Pb(001) on BeO(10−10) (wurtzite structure) by ML-r2SCAN+rVV10 with HSE06 band edges => electron injection barrier 5.03 eV
AgMg(110) on AlPO4(10−12) (berlinite structure) by ML-r2SCAN+rVV10 with HSE06 band edges => electron injection barrier 2.16 eV
CaCO$_3$(10−14)–Ag(001) interface by ML-r2SCAN+rVV10 with HSE06 band edges => electron injection barrier 3.50 eV
Sc(0001) on Sr-ended SrHfO3(101) (orthorhombic perovskite structure) by ML-r2SCAN+rVV10 with HSE06 band edges => electron injection barrier 1.12 eV
Sr(001) on GeO2(110) (rutile structure) by ML-r2SCAN+rVV10 with HSE06 band edges => electron injection barrier 0.17 eV
W(110) on LaScO3(100) (orthorhombic perovskite structure) by ML-r2SCAN+rVV10 with HSE06 band edges => electron injection barrier 1.74 eV
ZnO(11−20)–AgMg(110) interface by ML-r2SCAN+rVV10 with HSE06 band edges => electron injection barrier -0.05 eV
RuAl(110) on YTaO4(010) (M′-fergusonite structure) by ML-r2SCAN+rVV10 with HSE06 band edges => electron injection barrier 1.18 eV
KCl(001)–W(110) interface by ML-r2SCAN+rVV10 with HSE06 band edges => electron injection barrier 2.47 eV
KTaO$_3$(110)–Ni(001) interface by ML-r2SCAN+rVV10 with HSE06 band edges => electron injection barrier -0.17 eV
Pd(111) on YOF(0001) (rhombohedral oxyfluoride structure) by ML-r2SCAN+rVV10 with HSE06 band edges => electron injection barrier 3.85 eV
LaGaO$_3$(120)–Cu(001) interface by ML-r2SCAN+rVV10 with HSE06 band edges => electron injection barrier 2.34 eV
Mg-terminated KMgF$_3$(001)–Ti(0001) interface by ML-r2SCAN+rVV10 with HSE06 band edges => electron injection barrier 3.09 eV
BaWO$_4$(001)–Co(0001) interface by ML-r2SCAN+rVV10 with HSE06 band edges => electron injection barrier 2.02 eV
Bi$_2$O$_3$(010)–Os(0001) interface by ML-r2SCAN+rVV10 with HSE06 band edges => electron injection barrier 1.27 eV
TiN(001) on PbO(001) (litharge structure) by ML-r2SCAN+rVV10 with HSE06 band edges => electron injection barrier 0.05 eV